Sc2KB2O2 in P-4m2, #115 by ML-DFT (r2SCAN) → mean atomic volume 13.3 Å³/atom
MnTi4Lu4O15 in Pbam, #55 by ML-r2SCAN+U → estimated minimum vertical gap between the valence and conduction bands 1.80 eV